compound & symmetry & theory & result \\
\hline
NaLi2Ti3O3F9 & C2/c & ML-r2SCAN shifted to the HSE06 gap & Abbe number 28.3 \\
Ta2Fe3Ga & P4/mmm, tetragonal & ML-r²SCAN & Im ε_inter at ħω = 1.5 eV 29.1 \\